Estimated by a model fitted to DFT

Crystal; Symmetry; Case; Theory; Remark; Result
β-silicon nitride; -; O-Y pair (Oᵢ–Y_Si); ML-estimated hybrid DFT (HSE06); shallow levels aren't counted; transition level above valence band (-1/-2) 3.33 eV
2H-tungsten diselenide; #194; Sc-Be pair (Sc_W–Be_W); estimated hybrid DFT (HSE06); shallow levels aren't counted; transition level above valence band (-2/-3) 1.25 eV
h-BN; P63/mmc; Si on B's site next to interstitial Na; ML-estimated hybrid DFT (HSE06); shallow levels aren't counted; transition level above valence band (+1/0) 2.59 eV
zinc selenide (ZnSe); -; Co-Zr pair (Coᵢ–Zr_Zn); surrogate hybrid DFT (HSE06); shallow levels aren't counted; transition level above valence band (+3/+2) 1.31 eV
monoclinic HfO2; P21/c; Cd on Hf's site next to Mo on Hf's site; ML-predicted hybrid DFT (HSE06); shallow levels aren't counted; transition level above valence band (-2/-3) 5.02 eV
monoclinic zirconium dioxide; #14; I-Ge pair (I_O–Ge_Zr); ML-estimated hybrid DFT (HSE06); shallow levels aren't counted; transition level above valence band (+3/+1) 0.72 eV
magnesium oxide (MgO); -; In-C pair (In_Mg–C_Mg); surrogate hybrid DFT (HSE06); shallow levels aren't counted; transition level above valence band (+1/-1) 5.03 eV
gallium nitride (GaN); -; H-W pair (Hᵢ–W_Ga); surrogate hybrid DFT (HSE06); shallow levels aren't counted; transition level above valence band (+2/+1) 1.92 eV
anatase titanium dioxide; #141; F-Cu pair (Fᵢ–Cu_Ti); ML-hybrid DFT (HSE06); shallow levels aren't counted; transition level above valence band (+1/0) 0.69 eV
4H-silicon carbide; -; P-Hf pair (P_Si–Hf_C); ML-estimated hybrid DFT (HSE06); shallow levels aren't counted; transition level above valence band (+2/+1) 0.84 eV
theta-Al2O3; C2/m; Y on Al's site next to a vacancy of Al; surrogate hybrid DFT (HSE06); shallow levels aren't counted; transition level above valence band (-2/-3) 2.4 eV
α-quartz germania; #152; Te-Si pair (Te_O–Si_Ge); ML-predicted hybrid DFT (HSE06); shallow levels aren't counted; transition level above valence band (+3/+2) 0.59 eV
hafnon (hafnium silicate); -; P-Cu pair (P_Si–Cu_Si); ML-estimated hybrid DFT (HSE06); shallow levels aren't counted; transition level above valence band (-4/-6) 7.2 eV
tungstenite (tungsten disulfide); #194; Mo-Ga pair (Mo_W–Ga_W); ML-estimated hybrid DFT (HSE06); shallow levels aren't counted; transition level above valence band (0/-1) 0.17 eV
cubic indium(III) oxide; -; Ti-N pair (Ti_In–N_O); ML-predicted hybrid DFT (HSE06); shallow levels aren't counted; transition level above valence band (+4/+3) 0.88 eV
aluminum nitride (AlN); -; O-O pair (O_N–O_N); ML-predicted hybrid DFT (HSE06); shallow levels aren't counted; transition level above valence band (0/-2) 5.57 eV
monoclinic gallium(III) oxide; -; F-Ba pair (Fᵢ–Ba_Ga); ML-predicted hybrid DFT (HSE06); shallow levels aren't counted; transition level above valence band (+1/0) 0.84 eV
bixbyite yttria; -; Ge-Be pair (Ge_Y–Be_Y); ML-hybrid DFT (HSE06); shallow levels aren't counted; transition level above valence band (+2/+1) 1.02 eV
diamond cubic Si; Fd-3m; interstitial Li next to interstitial N; estimated hybrid DFT (HSE06); shallow levels aren't counted; transition level above valence band (+1/0) 0.17 eV
C; Fd-3m; O on C's site next to interstitial C; ML-estimated hybrid DFT (HSE06); shallow levels aren't counted; transition level above valence band (-1/-2) 5.13 eV
ordered Hf₀.₅Zr₀.₅O₂; #7; W-Cd pair (W_Hf–Cd_Zr), atomically ordered alloy; ML-predicted hybrid DFT (HSE06); shallow levels aren't counted; transition level above valence band (-1/-2) 3.86 eV
rhombohedral LaAlO3; R-3c; Be on La's site next to Si on La's site; ML-estimated hybrid DFT (HSE06); shallow levels aren't counted; transition level above valence band (+3/+2) 0.17 eV
InGaZnO4; P2/m; Mg on Ga's site next to Sb on Zn's site, an ordered alloy; ML-predicted hybrid DFT (HSE06); shallow levels aren't counted; transition level above valence band (+2/+1) 2.36 eV
gallium arsenide (GaAs); -; Fe-Y pair (Feᵢ–Y_Ga); ML-hybrid DFT (HSE06); shallow levels aren't counted; transition level above valence band (+1/0) 0.76 eV
indium phosphide (InP); -; Re-Ca pair (Re_In–Ca_In); ML-estimated hybrid DFT (HSE06); shallow levels aren't counted; transition level above valence band (+1/0) 0.88 eV
rutile tin dioxide; -; Zn-B pair (Zn_Sn–B_Sn); ML-estimated hybrid DFT (HSE06); shallow levels aren't counted; transition level above valence band (-2/-3) 2.07 eV
alpha-quartz silica; -; Be-As pair (Be_Si–As_Si); ML-estimated hybrid DFT (HSE06); shallow levels aren't counted; transition level above valence band (-1/-3) 6.36 eV
zinc-blende Si₀.₅Ge₀.₅; -; O-N pair (O_Si–N_Ge), atomically ordered alloy; surrogate hybrid DFT (HSE06); shallow levels aren't counted; transition level above valence band (+1/0) 0.8 eV
cubic BAs; F-43m; Na on B's site next to interstitial As; ML-estimated hybrid DFT (HSE06); shallow levels aren't counted; transition level above valence band (-1/-2) 1.83 eV